Machine-learning estimates (not simulated directly):

Compound	Space group	System	Functional	Remark	Result
RuSi (ruthenium monosilicide)	P213, #198	interstitial H	an ML model of the study of a defect (r2SCAN, against HSE06's band edges)	further charges may be stable	defect formation energy at mid-gap under the most favorable growth conditions 1.5 eV
Hf0.56Zr0.23Ta0.15La0.06O2.045 glass	-	-	ML-r2SCAN with HSE06's shift	a learned potential made the glass; this method failed a lab check	predicted Tauc band gap 5.0 eV